Surrogate-model predictions

{"formula": "film of orthorhombic ScGe(001) on cubic PaAs(100)", "xc": "ML-r2SCAN+rVV10", "W_sep [J m-2]": 1.58}
{"formula": "film of cubic ScAl₃(110) on orthorhombic SrRuO₃(100)", "xc": "ML-r2SCAN+rVV10", "W_sep [J m-2]": 3.49}